Estimates, from a fitted model

Columns: ML-estimated elastic constant c44 [GPa]; ML-estimated shear modulus [GPa]; ML-estimated volume per atom [Å³]; ML-estimated Young modulus [gigapascals]; ML-estimated formation enthalpy [eV/at.]
Ba(HS)2: 12, 10.4, 21.5, 26.3, -1.14
FeScF6: 34, 28.3, 14.38, 59, -3.39
CsRb2ZnBr5: 5.2, 6.2, 37.1, 15.8, -1.81
ScAsO4 (scandium arsenate): 78, 75, 11.30, 196, -2.58
Sn0.2Pb0.8O2: 50, 57, 13.27, 145, -1.11
TiCu2O4: 52, 52, 10.76, 139, -1.87
RbLu0.96Gd0.04Se2: 27, 25.1, 29.3, 62, -1.93
ZrTeSe: 16, 21.8, 27.2, 52, -1.26